orthorhombic Ga1 La1 Mg1 (#62) / ML-r2SCAN meta-GGA / perceptual lightness L* 82
hexagonal As1 N3 Ti4 (#194) / ML-r2SCAN meta-GGA / perceptual lightness L* 85